Provenance: each value below was estimated by a machine-learned model emulating the named method, and none was calculated or measured. Some random noise has been added.

Result for a complex of a single Te atom replacing O and interstitial H at nearest-neighbour separation in quartz-type GeO2 (remark: all defects neutral), surrogate HSE06 level, pairwise binding energy: about -0.8 eV.
Based on surrogate HSE06, the binding energy (energy released when two neutral defects form a neutral pair) for a defect pair in GaAs (F-43m) with the Co interstitial next to vanadium substituting for Ga is estimated at 1.44 eV.
The surrogate HSE06 functional places the neutral complex binding energy for Br occupying one O site next to the Te_O substitutional defect in Sc2O3 (Ia-3) at -0.1 eV.
For anatase TiO2 containing a single P atom replacing O and the Se-on-O substitution as nearest neighbours, the binding energy (drop in energy from two distant neutral defects to one neutral pair) at the surrogate HSE06 level of theory is 1.0 eV.
The surrogate HSE06 prediction for the pair dissociation energy (energy needed to split the neutral pair into isolated neutral defects) of Br occupying one F site and Cr at an interstitial site side by side in CaF2 is -0.5 eV.
Turning to a complex of La substituting for Ti and an interstitial Ni atom at nearest-neighbour separation in anatase TiO2, the surrogate HSE06 neutral-pair binding energy amounts to about 3.9 eV.
[surrogate HSE06] The binding energy (neutral pair relative to its separate neutral parts, positive if bound) for one O atom in an interstitial position next to the V_O defect in HfO2 (Pca21) is about 7.8 eV.
The surrogate HSE06 prediction for the neutral-pair binding energy (positive when the pair is more stable than its separate neutral parts) of one Ag atom in an interstitial position as a nearest neighbour of Li substituting for Be in BeO is 8.2 eV.
At the surrogate HSE06 level, the binding energy (energy released when two neutral defects form a neutral pair) for bulk 2H-WSe2 containing Ag on the W sublattice and interstitial Cr as nearest neighbours is 2.96 eV.
With surrogate HSE06, the neutral complex binding energy for one Hf atom adsorbed on the sheet as a nearest neighbour of one O atom in place of a host Mo atom in monolayer MoTe2 is 4.0 eV.
With exchange and correlation described by surrogate HSE06, the neutral binding energy (referenced to the two isolated neutral defects, positive if pairing is favoured) for a complex of an extra Zn atom between lattice sites and an interstitial vanadium atom at nearest-neighbour separation in SiO2 is about 1.0 eV.
With exchange and correlation described by surrogate HSE06, the pair stabilization energy (energy saved by combining two neutral defects into a neutral complex) for one B atom in place of a host Mg atom next to the V_O defect in MgO (Fm-3m) is 1.3 eV.
For substitutional Bi on the O site and the Li_i defect on neighbouring sites in fluorite CeO2, surrogate HSE06 gives the complex binding energy (sum of the two neutral formation energies minus that of the neutral pair) as about 1.8 eV.
For N occupying one Se site and As on the Se sublattice side by side in zinc-blende ZnSe, surrogate HSE06 gives the binding energy (energy released when two neutral defects form a neutral pair) as 0.8 eV.
As for a complex of the Si-on-O substitution and Pd at an interstitial site at nearest-neighbour separation in rutile GeO2, the pair binding energy (neutral charge states, negative if unbound) with surrogate HSE06 comes out at about 4.23 eV.
